Crystal  Space group  Case  Theory  Remark  Result
Zr₄Ti₃Si₇B₅  P4̄2₁m  (201) face  ML-r2SCAN  -  surface energy γ 2.05 J m-2
La₁₇YO₂₄Cl₆  P2/m  -  ML-HSE06, on the structure from r2SCAN  -  electronic contribution to the dielectric constant 3.63
Rh₇MnAs₈  Imm2  -  ML-PBEsol  -  predicted band gap 0.00 eV
LuSi on β-Ga2O3(001)  -  -  ML-r2SCAN with HSE06 band edges  this method failed a lab check  n-type SBH -0.12 eV
Sm₈Ta₃Al₃Ga₃Co₄Ir₃  P1̄  -  ML-r2SCAN, quasi-harmonic to first order  -  average linear CTE at room temperature (r2SCAN) 9.0 ppm/K
MgAl₂Se₄  Pnma  (112) face  ML-r2SCAN+rVV10  -  ionization energy 6.19 eV
Sr₂GeSe₂S₂  P2₁/m  (102̄) face  ML-r2SCAN+rVV10  -  surface energy γ 0.46 J m-2
Sr4AgAuN  Cmcm  -  ML-PBEsol  -  shear modulus 17.5 GPa
Ra2P2S6  P31m  -  ML-HSE06 with spin-orbit coupling where it matters, over all directions  -  electron band mass 0.60 m_0
Cu2MgInS4  I-42m  (102) surface  an ML model of the study of adsorption in HSE06+D4 (starting from r2SCAN's structures)  -  ΔE_F* (HSE06+D4) 0.12 eV
bilayer In2Se5  -  -  ML-r2SCAN+rVV10  this method failed a lab check  ideal work of separation 0.317 J m-2
BaRhGa₂Ge  I4mm  (301) face  ML-r2SCAN  -  r2SCAN-calculated oxygen adsorption energy ΔE_O -1.03 eV
Ca₂SOBi₄  I4̄m2  V_{S}⁰, S-rich  ML-r2SCAN+rVV10  -  formation energy 2.49 eV
K₃Rb₃Na₂Pa₄Se₁₂  I4̄2m  -  ML-r2SCAN+rVV10  -  electron band mass 12.1 m_0
amorphous zinc germanium silicon oxide (Ge/(Zn+Ge+Si) = 0.32, Si/(Zn+Ge+Si) = 0.18)  -  -  ML-r2SCAN+rVV10  a learned potential made the glass  mass density 4.43 g cm⁻³
ZnAu₂F₈  P4/mcc  -  ML-r2SCAN  -  E_form -1.56 eV per atom
Tl₂CdSe₂  P2₁/c  V_{Se}⁰, Se-rich  ML-r2SCAN+rVV10  -  formation energy 2.16 eV
Bi₄Se₃(0001)/V₃Sn(100) stack  -  -  ML-r2SCAN+rVV10  this method failed a lab check  work of separation W_sep 2.09 J m-2
amorphous Ni50Ta39Co11  -  -  ML-r2SCAN  a learned potential made the glass  mass density 13.25 g cm⁻³
barium magnesium orthosilicate (BaMgSiO₄)  P6₃  Si–Mg antisite pair, charge: 0  ML-r2SCAN  -  total energy change on exchanging the positions of two nearby atoms 2.04 eV
a-SiCaON (26 at.% Si, 15.9 at.% Ca, 38.3 at.% O and 19.7 at.% N)  -  -  ML-r2SCAN+rVV10  a learned potential made the glass  formation energy per atom (E_form) -2.49 eV per atom
In₀.₂₅Ga₀.₇₅As₀.₃₁₂₅Sb₀.₆₈₇₅/Hg₀.₅Zn₀.₅Se₀.₃₁₂₅Te₀.₆₈₇₅ interface, coherently strained to (001)-oriented GaSb  -  -  ML-HSE06 + SOC  this method failed a lab check  valence band offset Ev(In₀.₂₅Ga₀.₇₅As₀.₃₁₂₅Sb₀.₆₈₇₅) − Ev(Hg₀.₅Zn₀.₅Se₀.₃₁₂₅Te₀.₆₈₇₅) 0.38 eV
BGGSe (BaGa₂GeSe₆)  P1  -  ML-r2SCANh  -  static dielectric constant 13.6
chromium (Cr)  Im3̄m  dilute solid solution of zinc  ML-r2SCAN  -  heat of solution with respect to the pure elemental solute 0.48 eV